Machine-learning estimates, not calculations

surrogate HSE06 hybrid DFT predicts that Sb on Ga's site next to interstitial Be in wurtzite GaN (P63mc) has a pair binding energy (isolated defects minus complex) for neutral defects of -0.16 eV.
ML-estimated HSE06 hybrid DFT gives a defect pair of a missing Al atom and a missing Al atom in alpha-aluminum oxide (remark: shallow levels aren't counted) a (+1/0) CTL above the VBM of 0.92 eV.